crystal; space group; case; theory; remark; result
InZr2P3O12; R-3c; -; ML-r2SCAN; -; average lattice thermal conductivity κ_L at room temperature without isotope scattering (Boltzmann transport equation, r2SCAN) 1.01 W m-1 K-1
MgSc2WTe6; P1; (1-10) surface; ML-RPBE; -; *CH3 adsorption energy ΔE from RPBE 0.77 eV
barium thorium technetium oxide Ba2ThTcO6; Fm-3m; -; ML-r2SCAN; -; effective mass of electrons 0.93 m0
ZrRu/β-Ga2O3(010) contact; -; -; ML-r²SCAN with HSE06 band edges; this method failed a lab check; Schottky barrier height for electrons 0.09 eV
SnSe2 monolayer supported on VN(100); -; -; ML-r²SCAN+rVV10 with HSE06 band edges; this method failed a lab check; Schottky barrier height for electrons 0.04 eV
silver scandium selenide AgScSe2; Fd-3m; (211) facet; ML-r²SCAN+rVV10; -; ionisation energy 5.45 eV
VTi2Se8S (001); P21/m; -; ML-r²SCAN+rVV10; -; workfunction 5.49 eV
La5CdSi2; I4/mcm; (101) surface; ML-r2SCAN; -; surface energy 0.89 J/m²
Sr2O2Sn3; C2/m; -; ML-r²SCAN+rVV10; -; E_f -1.57 eV per atom
SrOHBr; Pnma; -; ML-r²SCAN, without spin-orbit coupling, over all directions; -; effective mass of electrons 0.37 m0
Ba8Pd3Ag intermetallic; R-3m; (11-26) facet; ML-r²SCAN+rVV10; -; surface energy 0.40 J/m²
melt-quenched amorphous SiTiTaOxNy (Si:Ti:Ta = 86:8:6, O:N = 94:6); -; -; ML-r2SCAN; a learned potential made the glass; formation energy E_f -2.80 eV per atom
a-GaTbO3–MoSe2 monolayer interface; -; -; ML-r²SCAN with hybrid band edges; "a learned potential made the glass; this method failed a lab check; 4f levels left out"; electron barrier height 1.70 eV
LiBrO2F2; Cmcm; (111) surface, from the bulk band edges; ML-HSE06; -; ionisation energy 9.00 eV
Ti; Pm-3n; Ag in dilute solid solution; ML-r2SCAN; -; solution enthalpy referenced to the pure solute element 0.08 eV
ZrS2 monolayer supported on NbS2; -; -; ML-r²SCAN+rVV10 with HSE06 band edges; this method failed a lab check; Schottky barrier height for electrons 1.13 eV
Ta3B4/AlGaAs2(001) contact; -; -; ML-r2SCAN; -; γ_int 1.77 J/m²
tetragonal SrHCl(001) covered by cubic Co2MnSi(110); -; -; ML-r²SCAN+rVV10; this method failed a lab check; work of separation W_sep 0.43 J/m²
HgZnSn2As4; I-4; -; ML-r²SCAN+rVV10; -; estimated band gap E_g 0.00 eV
W(110)/rock salt-type NaCl(110); -; -; ML-r²SCAN+rVV10; this method failed a lab check; work of separation W_sep 0.63 J/m²
ScZrIr2O6; P21/c; -; ML-r²SCAN+U; without LO-TO splitting; highest Γ-point phonon frequency 696 cm-1
TlNb3Ta8K2O30; Pm; -; ML-r2SCAN; -; shear elastic modulus 68 GPa
InAs0.9375Sb0.0625/Cd0.125Mg0.875Te grown on InAs0.625P0.375(001); -; -; ML-HSE06 + SOC; this method failed a lab check; conduction-band offset (second layer minus the first layer) 1.59 eV
ScCo4B; P6/mmm; (0001) surface; ML-RPBE; -; RPBE-calculated hydrogen adsorption energy ΔE_H* -0.66 eV